ML-DFT (r2SCAN) predicts that the (102) surface of Dy2SbSe (Pmmn) has an adsorption energy of H by r2SCAN of -0.02 eV. ML-DFT (PBEsol) gives the Ba3Mg4Ge4 (101) surface (Immm, orthorhombic) a surface energy of 0.70 J/m2. ML-DFT (r2SCAN) gives a Cr3Ca/HfO2 stack (remark: a learned potential made the glass; this method failed a lab check) an effective work function of 3.28 eV. ML-DFT (r2SCAN) gives TiPdZnIn (F-43m, cubic) a resistivity at 300 K of 34.9 μΩ cm. ML-HSE06 + SOC gives In0.1875Al0.6875Ga0.125N/In0.0625Al0.625Ga0.3125N on Al0.5Ga0.5N(0001) (remark: this method failed a lab check) a hole barrier from the first layer into the second of 0.11 eV. ML-r²SCAN+rVV10 with HSE06 band edges predicts that LaNbO4(010) [C2/c] covered by MgS(100) [Fm-3m] has a valence offset (film less substrate) of 2.47 eV. ML-hybrid DFT (HSE06) predicts that LiYMnHF5 (P1, triclinic) has an estimated band gap of 5.22 eV. ML-DFT (r2SCAN) gives the (101) surface of SrGeO2 (P21/m) (from the bulk band edges) an ionization potential of 4.31 eV. ML-DFT (r2SCAN) gives an isolated Al solute atom in zinc (P63/mmc, hexagonal) a heat of solution from its element of 0.12 eV. ML-HSE06 + SOC predicts that the junction between In0.375Ga0.625As0.375Sb0.625 and AlP0.3125As0.6875 on InP(001) (remark: this method failed a lab check) has a hole barrier from the first layer into the second of 1.14 eV. ML-DFT (r2SCAN) predicts that Ni2Pt5Si (Pbam, orthorhombic) has a shear modulus of 69 GPa. ML-HSE06 + SOC predicts that the junction between In0.5625Al0.4375As0.5625P0.4375 and Al0.1875In0.8125As on InP(001) (remark: this method failed a lab check) has a hole barrier from the first layer into the second of -0.35 eV.